Rough figures, taken from calculations and perturbed at random.

We consider Si_C–F_C in 4H-SiC, for which the approximate HSE06 E(0/−) - E_VBM is 3.22 eV.
The short answer is that the approximate r2SCAN E_seg (relative to bulk GaN) for C_N at the AlN/GaN(0001) interface (2.85×10¹⁴ atoms/cm²) is about -0.07 eV.
Using approximate r2SCAN, we find that the Em in the (0 0 1) plane for vacancy-assisted diffusion of substitutional zirconium on yttrium sites in rhombohedral YOF (2- charge state) (remark: In r2SCAN the search met a form with two or more host atoms on other elements' sites, 3.0 eV under the path's top) is about 2.99 eV.
If you need the hole barrier from the film into the substrate for a cubic GaP (110)/rhombohedral Y6WO12 (01-12) junction, approximate r2SCAN+rVV10 with HSE06 band edges gives 1.81 eV.
Within approximate r2SCAN (VASP, relaxed), the segregation energy ΔE_seg vs. bulk for As for Si in plane 1 (site 1, with 3 Ti, 2 Ge and 1 Si as neighbours) at a contact of amorphous Ti0.62(Si,Ge)0.38 on Si0.5Ge0.5, sample 3 comes to -1.18 eV.
The approximate r2SCAN data give the E(3+/+) - E_VBM for S_O–F_O in baddeleyite-type HfO2 (remark: a level of F_O–S_O may be missing) as about 1.7 eV.
Estimated interface segregation energy E_seg with respect to bulk Ge for N in place of Ge or Si at the interface of Ge on Si0.25Ge0.75(001) (1.59×10¹⁴ per cm²) (remark: another sort of site lies lower; the alloy is an ordered stand-in) (approximate HSE06): about -0.11 eV.
Applied to Mn_Al, Mn_Ga or Mn_In at the In0.5Al0.5As/In0.5Ga0.5As(001) interface (1.44×10¹⁴ atoms/cm²), approximate HSE06 gives the E(dopant in In0.5Al0.5As) − E(dopant in In0.5Ga0.5As) as about 0.05 eV.
This section concerns Pb in Ru at 400 K, whose segregation energy at the most favorable site in approximate r2SCAN is -1.43 eV.
Method: approximate r2SCAN; property: GB segregation free energy; structure: the Cu host with Hf solute at T = 600 K; value: -0.68 eV.
The approximate r2SCAN with HSE06 band edges result for the barrier height ΦBp of AlSb (001) contacted by YIn (remark: this method failed its lab check) is about 1.0 eV.
